formula  functional  remark  result
β-Ga2O3/β-(InxLu1−x)2O3 (x = 0.125) interface on β-Al2O3(010)  an ML model of a dielectric-dependent hybrid+SOC  this method failed a lab check  electron barrier from the first layer into the second 1.2 eV
NiAs-type rhodium monotelluride  ML-r2SCAN  -  resistivity at 300 K 26 μΩ cm